Surrogate-model predictions:

amorphous As39Si8Se53 / ML-r2SCAN+D3 (remark: a learned potential made the glass) / formation energy: -0.09 eV atom⁻¹
amorphous Sb89Al11 oxide / ML-r²SCAN (remark: a learned potential made the glass) / formation energy: -1.89 eV atom⁻¹
a-Al0.52Ge0.3Sc0.18O1.65 / ML-r²SCAN (remark: a learned potential made the glass) / formation energy: -2.88 eV atom⁻¹
a-Sc0.11As0.35Te0.37S0.17 / ML-r2SCAN+D3 (remark: a learned potential made the glass) / formation energy: -0.16 eV atom⁻¹
a-Ge0.35Si0.16Te0.49 / ML-r2SCAN+D3 (remark: a learned potential made the glass) / formation energy: 0.08 eV atom⁻¹
amorphous As65Sr35 oxynitride with 14% N / ML-r²SCAN (remark: a learned potential made the glass) / formation energy: -2.13 eV atom⁻¹
a-Ge0.36Si0.12S0.52 / ML-r2SCAN+D3 (remark: a learned potential made the glass) / formation energy: -0.30 eV atom⁻¹
amorphous Sc59Si41 oxide / ML-r²SCAN (remark: a learned potential made the glass) / formation energy: -3.33 eV atom⁻¹